# Predictions of a model fitted to DFT for materials that may not exist

compound, space group, system, method, remark, result
ordered Rb₀.₅Na₀.₅NO₃, P2₁2₁2₁, -, ML-HSE, -, predicted bandgap 5.53 eV
AuCuHgSSe₃Si (001) surface, Cm, -, ML-r2SCAN+rVV10, -, specific surface energy 0.37 J m⁻²
O₈P₂Sr₂Tl, C2/m, temp. 300 K, ML-r²SCAN, -, isotopically pure lattice thermal conductivity 1.47 W/mK
K₄O₄Os, C2/m, -, ML-r²SCAN, -, bulk modulus B0 36.7 GPa
rhombohedral AlF₃(0001) covered by monoclinic NbSb₂(001), -, -, ML-r2SCAN+rVV10 with HSE06 band edges, this method failed a lab check, n-type Schottky barrier 3.05 eV
WRu3, P63/mmc, (0001) surface, ML-r²SCAN, -, work function Φ 4.73 eV
magnesium scandium sulfide thiospinel, -, silicon incorporated on the magnesium sublattice, ML-r2SCAN with HSE06 band edges, further charges may be stable, acceptor level (0/-1) above Ev 2.72 eV
Ba₄S₆Zr, R3̄c, -, ML-r²SCAN, -, bulk modulus B0 46.2 GPa
bilayer NaVCl6, -, -, ML-r2SCAN+rVV10, this method failed a lab check, work of adhesion (Wad) 0.236 J m⁻²
amorphous Si55Al45 oxynitride with 24% N, -, -, an ML model of a learned potential, -, ρ 2.70 g/cm3
LuSi on an AlGaSb₂(001) substrate, -, -, ML-r2SCAN with HSE06 band edges, this method failed a lab check, n-type Schottky barrier 0.32 eV
CsRb3Au4, R-3m, "(10-17) surface, from the bulk band edges", ML-HSE, -, valence band maximum below the vacuum level 3.05 eV
monoclinic Te₂O₅(001) covered by trigonal Sc₂C(0001), -, -, ML-r2SCAN+rVV10 with HSE06 band edges, this method failed a lab check, n-type Schottky barrier 0.50 eV
Al₃Ba₂Si (013) surface, Pmm2, -, ML-r²SCAN, -, specific surface energy 0.76 J m⁻²
Au₁₃In₂, P1̄, -, ML-r²SCAN, -, plasma frequency ωp 6.63 eV
TiB, Cmcm, (131) surface, ML-r²SCAN, -, work function Φ 3.40 eV